Rough figures, taken from calculations and perturbed at random

monoclinic HfO₂ [No. 14], fluorine–lanthanum complex (F(O)–La(Hf))
functional: approximate HSE06
remark: the host may rearrange around F_O–La_Hf(+2); the host may rearrange around La_Hf(+1)
binding energy for (F(O)-La(Hf))[+2] formed from F(O)[+1] + La(Hf)[+1] (energy released on pairing): 0.04 eV

c-In₂O₃, tungsten–zinc complex (W(In)–Zn(In))
functional: approximate HSE06
remark: the host may rearrange around Zn_In(+1)
binding energy for Fermi level at the host's own trapped hole's level (energy released on pairing): 0.17 eV

alpha-Al₂O₃, germanium–zirconium complex (Ge(Al)–Zr(Al))
functional: approximate HSE06
remark: some electrons of Ge_Al–Zr_Al(-4) may be the host's own; Ge_Al–Zr_Al(-4) may not be converged; the host may rearrange around Ge_Al–Zr_Al(-4); some electrons of Ge_Al(-3) may be the host's own
binding energy for (Ge(Al)-Zr(Al))[−4] formed from Ge(Al)[−3] + Zr(Al)[−1] (energy released on pairing): 1.07 eV

low quartz (SiO₂), tin–sodium complex (Sn(Si)–Naᵢ)
functional: approximate HSE06
binding energy for (Sn(Si)-Naᵢ)[0] formed from Sn(Si)[−1] + Naᵢ[+1] (energy released on pairing): 1.76 eV

4H-SiC, fluorine–vacancy complex (F(C)–V(C))
functional: approximate HSE06
binding energy for (F(C)-V(C))[+3] formed from F(C)[+1] + V(C)[+2] (energy released on pairing): 0.6 eV

zincite (ZnO), sodium–sulfur complex (Na(Zn)–S(O))
functional: approximate HSE06
remark: Na_Zn–S_O(+5) can rearrange into a lower defect; the host may rearrange around Na_Zn–S_O(+5); Na_Zn–S_O(+5) may not be converged; a level of Na_Zn may be missing; the host may rearrange around S_O(+2)
binding energy for (Na(Zn)-S(O))[+5] formed from Na(Zn)[−1] + S(O)[+2] + 4 h⁺ (energy released on pairing): 4.31 eV

wurtzite GaN, germanium–indium complex (Ge(Ga)–In(Ga))
functional: approximate HSE06
binding energy for Fermi energy at the valence band edge (energy released on pairing): 0.04 eV

diamond cubic Si [Fd-3m], Pt on Si's site next to interstitial O
functional: approximate HSE06
binding energy for (Pt(Si)-Oᵢ)[0] formed from Pt(Si)[0] + Oᵢ[0] (energy released on pairing): 0.81 eV